Q: What does ML-DFT-HSE06 give for the SrNb₂S₆ (001) surface (Pmma) (from the bulk band edges)?
A: The ionization potential is 5.78 eV.

Q: What does ML-DFT-r2SCAN give for the (001) surface of Lu2ZrO5 (Cmcm) (from the bulk band edges)?
A: The ionization potential is 4.87 eV.

Task: estimate the ML-DFT-r2SCAN result for the Ba₂Ca₂MgS₅ (001) surface (C2) (from the bulk band edges).
Answer: ionization potential 4.37 eV

Q: What does ML-DFT-r2SCAN give for the SrNb₂O₃(AsO₄)₂ (100) surface (C2/c) (from the bulk band edges)?
A: The ionization potential is 7.80 eV.

Q: What does ML-DFT-r2SCAN give for the (010) surface of K2LiCo(CN)6 (P21/c) (from the bulk band edges)?
A: The ionization potential is 8.22 eV.

Q: What does ML-DFT-r2SCAN give for the GdIn₂O₄ (100) surface (C2/m) (from the bulk band edges)?
A: The ionization potential is 5.17 eV.

Q: What does ML-DFT-HSE06 give for the Sr₆HfO₈ (331) surface (Fm3̄m) (from the bulk band edges)?
A: The ionization potential is 4.73 eV.

Q: What does ML-DFT-HSE06 give for the Ga₂CrNbO₆ (001) surface (C2/c) (from the bulk band edges)?
A: The ionization potential is 5.46 eV.